a-Si0.65P0.35O1.692N0.322
functional: ML-r²SCAN+rVV10
remark: a learned potential made the glass
density: 2.4 g/cc